All results below come from a machine-learned surrogate that estimates what the named method would give; none is a calculation or measurement. Some random noise has been added.

For the C_Se substitutional defect immediately neighbouring Be substituting for W in 1L WSe$_2$, the defect binding energy (pair and separate parts all uncharged, positive means bound) at the surrogate HSE06 level of theory is 1.7 eV.
Within surrogate HSE06, the binding energy (positive if they attract) (between neutral defects) for a nearest-neighbor Cr_Ga–V_Ga pair in monoclinic Ga₂O₃ comes to about 2.64 eV.
Turning to the Ni-W pair (Ni<sub>La</sub>–W<sub>La</sub>) in hexagonal La<sub>2</sub>O<sub>3</sub>, the surrogate HSE06 binding energy (positive if they attract) (between neutral defects) amounts to 1.3 eV.
The surrogate HSE06 value of the complex binding energy (neutral defects, positive = bound) for Ru on W's site next to interstitial F in 2H-WS2 (P63/mmc) is 1.07 eV.
Property: binding energy (positive if they attract) (between neutral defects); system: As on O's site next to Bi on O's site in ceria (CeO2) (Fm-3m); surrogate HSE06 value: about 0.46 eV.
Surrogate HSE06 binding energy Eb (energy cost of separating the pair) for neutral pair from neutral constituents for Cr in an interstitial position adjacent to a Cl atom occupying an O lattice site in rutile titanium dioxide (P42/mnm, tetragonal): about -0.5 eV.
